Machine-learning estimates, not calculations

ML-predicted r2SCAN+rVV10 run on tetragonal Ta3B2(110) with an orthorhombic Ag3Sn(021) overlayer finished: ideal work of separation = 3 J/m²
ML-predicted r2SCAN+rVV10 run on trigonal tantalum hemicarbide (0001) with a tetragonal Nb3Si2(110) overlayer finished: ideal work of separation = 4.87 J/m²
ML-predicted r2SCAN+rVV10 run on rhombohedral perovskite LaCuO3(11-20) with a hexagonal molybdenum monocarbide (11-20) overlayer finished: ideal work of separation = 3.87 J/m²
ML-predicted r2SCAN+rVV10 run on Fm-3m Rh(111) on P63mc AlN(11-20) (remark: this method failed a lab check: work of separation) finished: ideal work of separation = 2.54 J/m²
ML-predicted r2SCAN+rVV10 run on Ag(001) on YPO4(100) (zircon structure) (remark: this method failed a lab check: a work of adhesion's change between two substrates) finished: ideal work of separation = 0.68 J/m²
ML-predicted r2SCAN+rVV10 run on P63/mmc TaS2(0001) on Imma NiFe2O4(100) [spinel (110)] (remark: this method failed a lab check: work of separation) finished: ideal work of separation = 0.41 J/m²
ML-predicted r2SCAN+rVV10 run on tetragonal diplatinum silicide (101) with a cubic ruthenium aluminide (100) overlayer finished: ideal work of separation = 3.95 J/m²
ML-predicted r2SCAN+rVV10 run on cubic Ba3SnO(110) with an orthorhombic V3B4(001) overlayer finished: ideal work of separation = 1.3 J/m²
ML-predicted r2SCAN+rVV10 run on tin(100) on top of Mg-terminated magnesium diboride (0001) (remark: this method has passed no lab check, and failed one on pairs that react) finished: ideal work of separation = 1.61 J/m²
ML-predicted r2SCAN+rVV10 run on lanthanum(001) on top of strontium oxide (110) (remark: this method failed a lab check: a work of adhesion's change between two substrates) finished: ideal work of separation = 1.51 J/m²
ML-predicted r2SCAN+rVV10 run on MgCu2-type YPt2(110) with a tetragonal iron platinum (100) overlayer finished: ideal work of separation = 4.27 J/m²
ML-predicted r2SCAN+rVV10 run on R-3m PtCoO2(0001) on R-3m Ba3As2O8(0001) (remark: this method failed a lab check: work of separation) finished: ideal work of separation = 1.3 J/m²
ML-predicted r2SCAN+rVV10 run on cuprite cuprous oxide (110) with a cubic cesium hexachlorostannate (110) overlayer finished: ideal work of separation = 0.38 J/m²
ML-predicted r2SCAN+rVV10 run on B2 LiTl(100) with a face-centered cubic rhodium(111) overlayer finished: ideal work of separation = 2.8 J/m²
ML-predicted r2SCAN+rVV10 run on orthorhombic Ag3Sn(001) with a ζ-Fe2N-type ditungsten carbide (101) overlayer finished: ideal work of separation = 2.61 J/m²
ML-predicted r2SCAN+rVV10 run on Cd(0001) on CaMoO4(001) (scheelite structure) (remark: this method failed a lab check: a work of adhesion's change between two substrates) finished: ideal work of separation = 0.38 J/m²